Output of a DFT surrogate (not simulated directly).

Q: What does ML-r2SCAN give for Tl/Sb site exchange in TlSb2S4 (Fd-3m, No. 227) (charge: 0)?
A: The energy to exchange two nearby atoms is 0.20 eV.

Q: What does ML-r2SCAN give for ScCo6W6(10-11) surface (P6/mmm, No. 191)?
A: The work function is 4.28 eV.